Estimated by a model fitted to DFT

monoclinic HfO2, Cd atom occupying a Hf site paired with a Li atom at an interstitial site; surrogate HSE06; binding energy with the Fermi level at the host's own trapped hole's level 0.17 eV